These calculated values have been blurred a little, so none is exact

HfO2 (space group Pca21, orthorhombic), complex formed by a titanium atom occupying a hafnium lattice site and a vacancy on the oxygen sublattice / approximate HSE06 hybrid DFT / (−1/−2) charge transition level below the CBM: 1.14 eV